# Properties predicted by machine learning (not first-principles results)

| Formula | Method | Remark | Work of separation W$_{sep}$ [J/m2] |
|---|---|---|---|
| 2L-Pr$_5$P$_2$Se$_4$ | ML-r²SCAN+rVV10 | this method failed a lab check | 0.322 |